Neither calculated nor measured, every value below is a machine-learned model's estimate of what the named method would find. Some random noise has been added.

For the Pb(001)-on-TaSi2(11-21) (C40 structure) interface carrying N at 12.2 atoms per nm² (remark: not checked against measurements), the ML-estimated r2SCAN work of adhesion (energy per area to part the interface into relaxed surfaces, leaving the impurity where the energy is lower) is 0.1 J/m2.
Q: What is the ML-estimated r2SCAN+rVV10 work of separation for an overlayer of Al3Sc(111) on TiSi2(111) (C54 structure) with 0.30 ML of H at the buried interface (remark: this method has passed no lab check, and failed one on pairs that react)? A: 1.49 J/m2.
Estimated relaxed work of separation (impurity left on the energetically preferred surface) for the Ru(0001)/B-type pentoxide-type Nb2O5(111) boundary decorated with H at 1/4 monolayer coverage (remark: not checked against measurements) (ML-estimated r2SCAN): 0.7 J/m2.
With exchange and correlation described by ML-estimated r2SCAN+rVV10, the work of separation for the Bi(0001)/MgO(001) (rock salt structure) stack with Zr at a coverage of 1.00 ML between the layers (remark: this method failed a lab check: a work of adhesion's change between two substrates) is about 0.5 J/m².
The work of separation (relaxed, with the impurity staying on whichever surface gives the lower energy) for Si-ended 312 MAX-type Ti3SiC2(0001) covered first with 1.0e15 O atoms per square centimetre and then with AgMg(110) (remark: this method has passed no lab check, and failed one on pairs that react), according to ML-estimated r2SCAN+rVV10, is about 2.2 J/m².
In ML-estimated r2SCAN, the relaxed film-substrate work of separation associated with the interface between TiN(001) and SiC(110) (zinc blende structure) containing Zr at a coverage of 1/3 ML (remark: not checked against measurements) is 2.2 J/m2.
The ML-estimated r2SCAN functional places the relaxed separation work (lower of the values for leaving the impurity on the film or on the substrate) for the K(110)/rock salt-type TiC(110) interface after the addition of 5.0e14 atoms/cm² of N (remark: not checked against measurements) at 1.3 J/m2.
